formula	symmetry	theory	remark	result
LaNi3 contact on ZnO(000-1)	-	ML-r2SCAN	-	interface energy E_int -3.42 J/m2
amorphous Ge17Ga5Te78	-	ML-r²SCAN+rVV10	a learned potential made the glass	energy of formation 0.04 eV per atom
amorphous Si62B28Ca10 oxynitride with 31% N	-	ML-r²SCAN+rVV10	a learned potential made the glass	Young's modulus 89 GPa
Al4W24ThGe2B24	P-42m, no. 111	ML-r2SCAN	-	enthalpy of formation -0.33 eV per atom